# Learned estimates of DFT results (not simulated directly)

We ran ML-r2SCAN with HSE06's shift on amorphous 68Sc₂O₃–32Ta₂O₅ (mol%) (remark: a learned potential made the glass; this method failed a lab check) and found that its estimated Eg (Tauc) is 5.01 eV.
We ran ML-r²SCAN on orthorhombic Hf4 Ni1 Pt3 (Pmm2) and found that its resistivity ρ at 300 K is 31.7 μΩ·cm.